Machine-learning estimates, not calculations

With ML-predicted r²SCAN+rVV10, we obtain for an orthorhombic Ni2Si(101)/cubic Ir(110) stack a work of separation of 5.12 J/m². With ML-predicted r²SCAN+rVV10, we obtain for P4/mmm Ba2Nb5O9(001) on P42/mnm MoO2(100) a work of separation of 1.95 J/m². Calculations on a cubic Ir(111)/B35 CoSn(10-10) stack with ML-predicted r²SCAN+rVV10 yield a work of separation of 3.93 J/m². With ML-predicted r²SCAN+rVV10, we obtain for a tetragonal W2B(101)/tetragonal FeNi(001) stack a work of separation of 5.07 J/m².